Neural-network predictions (not first-principles results):

## AgTl4F12 (I4/mmm)
ML-DFT-HSE06 results
estimated VBM–CBM gap: 0.88 eV

## YLa8As3N2O23 (P-1)
ML-DFT-HSE06 results
estimated VBM–CBM gap: 3.67 eV

## VOI (Pmmn)
ML-G0W0 with spin-orbit coupling results
estimated VBM–CBM gap: 1.65 eV

## Ti2K7BrO6F2 (P-1)
ML-DFT-HSE06 results
estimated VBM–CBM gap: 5.26 eV

## Si25C23 (P3m1)
ML-DFT-HSE06 results
estimated VBM–CBM gap: 1.63 eV

## GaZn3Zr3 (Imm2)
ML-DFT-HSE06 results
estimated VBM–CBM gap: 0.00 eV

## ThInSnSb (P21/m)
ML-DFT-HSE06 results
estimated VBM–CBM gap: 0.00 eV

## CoAgSe2 (C2/m)
ML-DFT-HSE06 results
estimated VBM–CBM gap: 0.31 eV

## Ag3Zn5 (Cmmm)
ML-DFT-HSE06 results
estimated VBM–CBM gap: 0.00 eV

## Rb2AgSbSe4 (I-42m)
ML-DFT-HSE06 results
estimated VBM–CBM gap: 1.88 eV

## WNa4Se4S (P21/c)
ML-DFT-HSE06 results
estimated VBM–CBM gap: 1.72 eV

## MgCs2GeSb4Te10 (R-3)
ML-DFT-HSE06 results
estimated VBM–CBM gap: 0.92 eV